# Properties predicted by machine learning

ML-r2SCAN predicts that NZP-type CsZP (at 300 K) has a lattice heat conductivity of 1.88 W/(m·K).
ML-r2SCAN predicts that rhombohedral MgZrN₂ (R-3m) (at 300 K) has a lattice heat conductivity of 15.6 W/(m·K).
ML-r2SCAN predicts that Bi2TiO5 (Cmcm) (at 300 K) has a lattice heat conductivity of 1.90 W/(m·K).
ML-r2SCAN+U predicts that rhombohedral Fe₃B₇O₁₃Br (R3c) (at 300 K) has a lattice heat conductivity of 8.9 W/(m·K).